Surrogate-model predictions for materials that may not exist (not first-principles results):

## SnAu6Ag [P-6m2, hexagonal], tin–gold anti-site defect pair, charge: 0
ML-DFT (r2SCAN) results
energy to exchange two nearby atoms: 0.25 eV

## Ru3Nb9Mg3O10 [P-43m, cubic], magnesium–niobium anti-site defect pair, charge: 0
ML-DFT (r2SCAN) results
energy to exchange two nearby atoms: 1.28 eV

## Hf5Te2 [C2/c, monoclinic], tellurium–hafnium anti-site defect pair, charge: 0
ML-DFT (r2SCAN) results
energy to exchange two nearby atoms: 2.53 eV

## Ni3B [Pnma, orthorhombic], boron–nickel anti-site defect pair, charge: 0
ML-DFT (r2SCAN) results
energy to exchange two nearby atoms: 3.00 eV

## CoSiO3 [C2/c], Co and Si on each other's sites, charge: 0
ML-r2SCAN+U results
energy to exchange two nearby atoms: 2.61 eV

## Ti2SiO6 [C2/c], Ti and Si on each other's sites, charge: 0
ML-DFT (r2SCAN) results
energy to exchange two nearby atoms: 0.94 eV

## Bi3CuPd4Sr2 [P-4m2, tetragonal], copper–palladium anti-site defect pair, charge: 0
ML-DFT (r2SCAN) results
energy to exchange two nearby atoms: 0.12 eV

## GaIn2Te4 [R-3m, rhombohedral], gallium–tellurium anti-site defect pair, charge: 0
ML-DFT (r2SCAN) results
energy to exchange two nearby atoms: 1.79 eV

## IrSc [Pm-3m, cubic], iridium–scandium anti-site defect pair, charge: 0
ML-DFT (r2SCAN) results
energy to exchange two nearby atoms: 4.96 eV

## AlTiCo2 [Fm-3m, cubic], aluminum–titanium anti-site defect pair, charge: 0
ML-DFT (r2SCAN) results
energy to exchange two nearby atoms: 1.52 eV

## Pd3Y [I4/mmm, tetragonal], yttrium–palladium anti-site defect pair, charge: 0
ML-DFT (r2SCAN) results
energy to exchange two nearby atoms: 2.50 eV

## Ge2SeO [Pmc21], O and Se on each other's sites, charge: 0
ML-r2SCAN+rVV10 results
energy to exchange two nearby atoms: 1.06 eV

## Pt3Fe [Pm-3m, cubic], iron–platinum anti-site defect pair, charge: 0
ML-DFT (r2SCAN) results
energy to exchange two nearby atoms: 0.81 eV

## Al2Rh2La [P4/nmm, tetragonal], rhodium–aluminum anti-site defect pair, charge: 0
ML-DFT (r2SCAN) results
energy to exchange two nearby atoms: 1.72 eV

## Nb5Ge3 [P6_3/mcm, hexagonal], germanium–niobium anti-site defect pair, charge: 0
ML-DFT (r2SCAN) results
energy to exchange two nearby atoms: 3.68 eV

## BaNaBS3 [P2_1/c, monoclinic], boron–barium anti-site defect pair, charge: 0
ML-r2SCAN+rVV10 results
energy to exchange two nearby atoms: 4.22 eV

## Rh2Sc7S2 [Imm2, orthorhombic], rhodium–sulfur anti-site defect pair, charge: 0
ML-DFT (r2SCAN) results
energy to exchange two nearby atoms: 0.83 eV

## Ho-211 (CuHo2BaO5), copper–holmium anti-site defect pair, charge: 0
ML-DFT (r2SCAN) results
energy to exchange two nearby atoms: 2.14 eV

## Sc2Ta2PtAu [Pnma], Sc and Ta on each other's sites, charge: 0
ML-DFT (r2SCAN) results
energy to exchange two nearby atoms: 0.40 eV

## AlPS4 [P222, orthorhombic], aluminum–phosphorus anti-site defect pair, charge: 0
ML-DFT (r2SCAN) results
energy to exchange two nearby atoms: 1.74 eV

## AlY [Cmcm, orthorhombic], aluminum–yttrium anti-site defect pair, charge: 0
ML-DFT (r2SCAN) results
energy to exchange two nearby atoms: 3.45 eV

## Mg3B4 [Immm, orthorhombic], boron–magnesium anti-site defect pair, charge: 0
ML-DFT (r2SCAN) results
energy to exchange two nearby atoms: 3.88 eV

## Cu3Ge [Pm-3m, cubic], germanium–copper anti-site defect pair, charge: 0
ML-DFT (r2SCAN) results
energy to exchange two nearby atoms: 0.91 eV

## MoYC2 [Pnma, orthorhombic], molybdenum–yttrium anti-site defect pair, charge: 0
ML-DFT (r2SCAN) results
energy to exchange two nearby atoms: 3.29 eV

## InZn2La8 [C2/m, monoclinic], indium–zinc anti-site defect pair, charge: 0
ML-DFT (r2SCAN) results
energy to exchange two nearby atoms: 0.06 eV

## Mg2Y11Si10 [C2/m, monoclinic], magnesium–yttrium anti-site defect pair, charge: 0
ML-DFT (r2SCAN) results
energy to exchange two nearby atoms: 1.12 eV

## TiV3 [Cmcm], Ti and V on each other's sites, charge: 0
ML-DFT (r2SCAN) results
energy to exchange two nearby atoms: 0.04 eV

## Zn4HfSr [P6/mmm, hexagonal], strontium–zinc anti-site defect pair, charge: 0
ML-DFT (r2SCAN) results
energy to exchange two nearby atoms: 3.17 eV

## ZrLi2Te3 [C2/m, monoclinic], lithium–zirconium anti-site defect pair, charge: 0
ML-DFT (r2SCAN) results
energy to exchange two nearby atoms: 0.94 eV

## C2H4N6O2 [C2/c, monoclinic], hydrogen–nitrogen anti-site defect pair, charge: 0
ML-DFT (r2SCAN) results
energy to exchange two nearby atoms: 0.56 eV

## LaMgTlCd2MoO8 [P-1], Mg and Mo on each other's sites, charge: 0
ML-DFT (r2SCAN) results
energy to exchange two nearby atoms: 1.79 eV

## ZnAg11Ca [C2/m, monoclinic], silver–zinc anti-site defect pair, charge: 0
ML-DFT (r2SCAN) results
energy to exchange two nearby atoms: -0.08 eV